Estimates, from a fitted model

# ML-estimated bandgap [eV]; ML-estimated Debye temperature Θ_D [K]; ML-estimated melting temperature T_m [kelvins]; ML-estimated room-temperature thermal conductivity [W/(m K)]; ML-estimated polycrystalline shear modulus [GPa]
Ni3 O7 Pb1 Te1: 2.31, 417, 1600, 3.16, 66
Co1 Gd1 O3: 1.27, 463, 2000, 5.6, 93
Mg2.2Zn0.8Sb2: 0.57, 236, 1100, 1.68, 18.6
Ba2 P2 Zn1: 1.28, 242, 1500, 1.28, 22.8
La1.99Pr0.01O3: 5.43, 341, 2400, 3.06, 42.6
Zr0.9Nb0.1Cl4: 2.48, 175, 640, 1.18, 7.4
Rb0.1Tl0.9Cr5S8: 0.99, 319, 1600, 1.76, 40.6
O8 Pr2 Se1 W2: 2.32, 329, 1600, 2.23, 45.5
Gd(InSe2)3: 1.06, 198, 1200, 0.76, 20.6
Ga2 Mg1 Te4: 1.80, 194, 1100, 2.15, 16.2
CdNi3O4: 2.25, 450, 1700, 8.5, 65
Ni1 O1 Se1 Y1: 0.92, 271, 1700, 3.78, 38.1
Ag0.01Tl0.99BiP2S6: 1.82, 195, 880, 0.71, 14.0
AgInSe1.9Te0.1: 1.22, 168, 1100, 0.70, 13.6
Ge1 Li1 Nd1 Te4: 0.72, 168, 1100, 0.86, 13.5
AgAsS3: 2.04, 183, 660, 0.75, 10.5